an ML model of a dielectric-dependent hybrid + spin-orbit coupling gives the AgTaO3/PbSnO3 interface, coherently strained to (001)-oriented KNbO3 (remark: this method failed a lab check) an electron barrier from the first layer into the second of -0.13 eV. an ML model of the study of adsorption in HSE06 (starting from r2SCAN's structures) gives the (150) face of Y18ZnIn6Cu2 in Cmmm an adsorption energy of H by HSE06 of -1.27 eV. ML-DFT (r2SCAN) predicts that CaTiAu in P4/nmm has a plasma frequency of 2.76 eV. ML-r2SCAN+rVV10 predicts that the (221) face of Eu6Mo2SO18 in C2/c has a surface energy of 0.95 J/m². ML-r2SCAN+rVV10 predicts that glassy aluminum yttrium hafnium oxide (Al0.39Y0.31Hf0.3O1.65) (remark: a learned potential made the glass) has a density of 5.99 g/cm³. ML-DFT (r2SCAN) gives Rb3LaAs2O6 in P-3m1 an electron effective mass of 1.62 electron masses. ML-r2SCAN on a learned potential's paths predicts that diffusion of interstitial B in PtB in P-6m2 (path: the easiest) has a migration barrier of 0.64 eV. ML-r2SCAN+rVV10 gives the (001) face of Tl2PdAs4O6S2 in P2_12_12_1 an ionization energy of 5.52 eV. ML-DFT (r2SCAN) gives the (121) face of Na2Os2O7 in Imma an adsorption energy of NH3 by r2SCAN of -1.33 eV. ML-DFT (r2SCAN) predicts that Hf3ZnAl2 in P4/mmm has a plasma frequency of 4.37 eV. ML-DFT (r2SCAN) gives the (10-11) face of Pd8Zr12N9 in R-3 an adsorption energy of H by r2SCAN of -0.87 eV. ML-DFT (r2SCAN) predicts that BaLaPd4 in Imm2 has a formation energy of -0.70 eV per atom. an ML model of a dielectric-dependent hybrid + spin-orbit coupling gives β-AlGaO3/β-AlIn0.25Ga0.75O3 on β-Al1.25Ga0.75O3(001) (remark: this method failed a lab check) an electron barrier from the first layer into the second of -0.49 eV. ML-r2SCAN+rVV10 predicts that Au(111) in contact with ThO2(110) (remark: this method failed a lab check) has a work of separation of 0.81 J/m². ML-DFT (r2SCAN) gives Ag2AuCa3 in Immm a formation energy of -0.46 eV per atom. ML-DFT (r2SCAN) gives RbClO3 in P2_1/c a shear modulus of 8.8 GPa. ML-HSE06 + spin-orbit coupling predicts that the AlSb0.75P0.25/Cd0.5625Mg0.4375S0.5Se0.5 interface, coherently strained to (110)-oriented Hg0.5Mg0.5Se (remark: this method failed a lab check) has an electron barrier from the first layer into the second of -0.70 eV. ML-DFT (r2SCAN) predicts that AgHfVO5 in C2/c has a static dielectric constant of 25.7. ML-hybrid DFT (HSE06) predicts that CuNbO4 in I-4m2 has a predicted band gap of 1.46 eV. ML-r2SCAN+rVV10 with HSE06 band edges gives ML ZrS3 supported on Au(110) (remark: this method failed a lab check) an electron barrier of 0.11 eV. ML-DFT (r2SCAN) gives melt-quenched amorphous Zr-Si-Ni (22 at.% Si and 10 at.% Ni, balance Zr) (remark: a learned potential made the glass) a density of 6.23 g/cm³. ML-r2SCAN, quasi-harmonic to first order gives TiFe6Si5 in Immm a mean linear thermal expansion at 300 K by r2SCAN of 7.3 10⁻⁶/K. ML-r2SCAN with HSE06's shift predicts that glassy AlSiON (27.2 at.% Al, 11.7 at.% Si, 55 at.% O and 6.1 at.% N) (remark: a learned potential made the glass; this method failed a lab check) has a predicted Tauc gap of 5.63 eV. ML-hybrid DFT (HSE06) predicts that Y3AlS6 in Cmc2_1 has an electronic permittivity of 5.45.